Estimated by a model fitted to DFT

ML-HSE06 predicts that W interstitial carrying total charge 0 in 3C-SiC has a rate-limiting migration barrier of 2.25 eV.